Estimates for ideal, clean interfaces

P42/nmc ZrO2(100) on Pm-3m K3OI(100) by ML-r²SCAN+rVV10 → work of separation 1.5 J/m²
Pd<sub>2</sub>B(101) on a Zr(10-10) substrate by ML-r²SCAN+rVV10 → work of separation 4.4 J/m²
Cu<sub>6</sub>Sn<sub>5</sub>(001) on a Te(10-10) substrate by ML-r²SCAN+rVV10 (remark: this method failed a lab check: work of separation) → work of separation 1 J/m²
P63/mmc Ti3Al(10-10) on I4/mmm Ba2ZrO4(110) by ML-r²SCAN+rVV10 (remark: this method failed a lab check: work of separation) → work of separation 1.9 J/m²
Tm(0001) on a PtIn<sub>2</sub>(110) substrate by ML-r²SCAN+rVV10 → work of separation 2.9 J/m²
Ta<sub>2</sub>Te<sub>3</sub>(20-1) on a Nb<sub>3</sub>Pt(100) substrate by ML-r²SCAN+rVV10 → work of separation 1.7 J/m²
LaZn(111) on a HoHg(111) substrate by ML-r²SCAN+rVV10 → work of separation 2.6 J/m²
TiB(210) on a Ta<sub>2</sub>B(101) substrate by ML-r²SCAN+rVV10 → work of separation 4.6 J/m²